{"compound": "orthorhombic SrMo2O4", "space_group": "Pmmn, orthorhombic", "method": "ML-r2SCAN+U", "d ln M/d ln V": 0.3}